compound & symmetry & case & theory & remark & result \\
\hline
amorphous 25Sc$_2$O$_3$·41.2ZnO·33.8TiO$_2$ & - & - & ML-r²SCAN+rVV10 & a learned potential made the glass & mean nearest-neighbour bond distance 2.03 angstrom \\
Sb$_4$MgS$_7$ & C2/m & - & ML-r²SCAN & - & elastic modulus c$_{66}$ 26 GPa \\
RbC$_6$O$_2$Br$_4$ & P2$_1$2$_1$2$_1$ & - & ML-r²SCAN & - & valence-band density-of-states effective mass 7 m₀ \\
Zn$_5$Cu$_6$Ag$_4$Ge$_5$Se$_5$S$_{15}$ & P-1 & - & ML-r²SCAN shifted to the HSE06 gap & - & RI at 589 nm 3.0 \\
AgYPo$_2$ & C2/c & at a temperature of 300 K & ML-r²SCAN & - & frequency below which phonons contribute 90% of κ$_L$ 81 1/cm \\
Zr$_2$BeGe$_2$SiSe & P4/nmm & - & ML-r²SCAN & - & magnetic moment 0.00 μ_B/atom \\
Ta$_7$V & Cmmm & - & ML-r²SCAN & - & longitudinal sound velocity 4.2 km s⁻¹ \\
Sc$_5$Ga$_2$Bi & Fm-3m & - & ML-r²SCAN & - & imaginary part of the relative permittivity at 633 nm 17 \\